formula & space group & system & theory & remark & result \\
\hline
amorphous Ge42Ga6S52 & - & - & ML-r²SCAN+D3 & a learned potential made the glass & predicted gap without tail states 1.75 eV \\
Cs2Cr2O7 & P-1 & Cs migration by the vacancy mechanism, charge: 1, path: the easiest & ML-r²SCAN on a learned potential's paths & - & migration barrier 0.65 eV \\
a-P0.38Si0.27Ti0.24Al0.11O2.135 & - & - & ML-r²SCAN & a learned potential made the glass & static dielectric constant 6.72 \\
CsSiAsTe & P-1, no. 2 & As_i, Δμ at the growth limit of lowest defect ΔH_f & ML-r²SCAN with HSE06 band edges & further charges may be stable & formation energy with Fermi level in mid gap 1.18 eV \\
Ca2BaO3 & Fddd & (103) surface & ML-r²SCAN & - & surface energy 0.52 J/m2 \\
NaAgSe & I4/mmm, no. 139 & - & ML-r²SCAN & - & hole mass 0.80 m_e \\
Ir(110)/MoSe2 monolayer contact & - & - & ML-r²SCAN+rVV10 with HSE06 band edges & this method failed a lab check & electron barrier 0.89 eV \\
Ca2Mg2As3 & C2/m, no. 12 & temperature: 300 & ML-r²SCAN & - & mean lattice thermal conductivity with one isotope of each element at 300 K by the Boltzmann equation in r2SCAN 2.96 W/(m K) \\